Estimates from a network trained on simulations for known or invented materials

When Gd3Bi3Cd2SeO13 (space group C2/m) is calculated with ML-HSE06, the predicted VBM–CBM gap is 2.38 eV.
When NiTeSe2 (space group P21) is calculated with ML-GW (G0W0@r²SCAN), the predicted VBM–CBM gap is 0.68 eV.